Values estimated by a neural network for materials that may not exist (not first-principles results).

When the (102) facet of scandium zinc sulfide Sc2ZnS4 (Pnma) is calculated with ML-DFT-r2SCAN, the ionization potential is 6.29 eV.